Properties predicted by machine learning

ML-r²SCAN+D3 run on arsenic-tellurium glass (12 at.% As and 88 at.% Te) (remark: a learned potential made the glass) finished: formation energy = 0.1 eV/atom